# Predictions of a model fitted to DFT for materials that may not exist (not calculations)

ML-r²SCAN+rVV10 run on Ba5Ge3O (P4/ncc, no. 130) finished: bulk modulus = 33.0 GPa
ML-RPBE run on BNi (Pnma, no. 62), (100) surface finished: adsorption energy of N by RPBE = 0.15 eV
ML-RPBE run on Er3SbSe2 (Immm), (010) surface finished: adsorption energy of H by RPBE = 0.20 eV
ML-hybrid DFT (HSE06) run on CaCdO4Zn2 (I-42m, no. 121) finished: electronic permittivity = 3.71
ML-hybrid DFT (HSE06) run on MgGeN2 (Pna21), (201) surface, from the bulk band edges finished: ionization energy = 6.29 eV
ML-HSE06 + SOC run on Hg0.625Mg0.375S/InAs on GaAs(001) (remark: this method failed a lab check) finished: hole barrier from the first layer into the second = -1.32 eV
ML-DFT (r2SCAN) run on Ba2Al2Te5 (P212121), (210) surface finished: surface energy = 0.32 J/m²
an ML model of a learned potential run on amorphous Se78Al22 oxynitride with 12% N finished: density = 3.58 g/cm³
an ML model of a dielectric-dependent hybrid + SOC run on β-In0.25Ga1.75O3/β-Al1.5Ga0.5O3 on β-In0.25Ga1.75O3(010) (remark: this method failed a lab check) finished: hole barrier from the first layer into the second = 0.09 eV
ML-hybrid DFT (HSE06) run on GaO4Ta (P2/c, no. 13), (010) surface, from the bulk band edges finished: ionization energy = 8.36 eV
ML-DFT (r2SCAN) run on CaNi4Sn2 (I4/mcm, no. 140), (Ni_Sn + Sn_Ni) defect complex, charge: 0 finished: energy to exchange two nearby atoms = 1.82 eV
ML-r²SCAN+rVV10 with HSE06 band edges run on Pd(001) on LaPO4(010) (monazite structure) finished: electron barrier = 4.20 eV